Estimates, from a fitted model

# ML-estimated thermal conductivity [W/(m K)]; ML-estimated elastic modulus E [GPa]; ML-estimated thermal expansion coefficient α [10⁻⁶/K]; ML-estimated Debye temperature θ_D [K]; ML-estimated modulus of rigidity [gigapascals]
Cs2Mo9O11 [R-3], 3.51 95 18.2 300 38
RbSe [Pbam], 0.82 21.7 30.1 160 8
La0.15Ce0.85Cd0.7Sb2, 1.16 78 15.0 210 30
SbAg2Nb, 12.2 82 15.5 180 29
In2BaGeSe6, 0.54 44.0 11.2 190 17
TlIr2SbS3Se2, 2.18 72 10.8 200 29
Au4Ni4Sb, 27.3 115 14.4 220 40
Rb2BiLuF8, 0.81 57 21.5 250 23
SrMg2Bi2, 3.82 59 15.4 230 25
Sc4TeBi3, 23.1 90 12.9 220 36
HfC2Y2O8F2 [P21/c], 2.43 132 9.1 440 51
Zn8Sn3Ge, 26.8 75 18.1 260 29
CsGd(CO3)2, 1.59 56 18.7 300 23
TiNiP, 8.3 258 11.1 520 100
NaAgTe, 0.61 33.2 28.7 170 13
Co0.29CuSn1.71S4, 1.17 72 11.9 280 28
NaLu(WO4)2, 2.85 105 10.1 320 41
Cs2ZrAg2O4, 0.88 43.3 17.1 190 16
RbSrSb, 1.12 27.6 21.7 170 11
Hg2SiS4, 0.72 46.4 12.0 190 18
Hf3Pd3N4, 9.4 217 8.8 330 80
Ge0.92Pb0.08, 5.1 97 6.7 310 41
CaAgPd, 71 80 17.1 230 29
S4Y5, 13.2 113 12.1 340 44
Mg1.07Tm0.001Mo0.929O4, 2.68 94 9.5 420 35
Ni3Sn0.7Ga1.3S2, 15.0 109 14.1 310 42
K3NbTe4 [I-43m], 0.80 14.7 34.7 130 5.8
Tl4SrS3 [P4/ncc], 0.76 32.2 21.4 140 13
Mo0.25W0.75N0.86, 23.8 433 6.6 480 170
ZnTe3P, 1.24 38.0 14.6 170 15
Ag0.06Zn0.94Cr2Se4, 2.74 82 9.0 270 32
Ba6Nd2Zr5SnS21, 0.75 77 12.0 280 31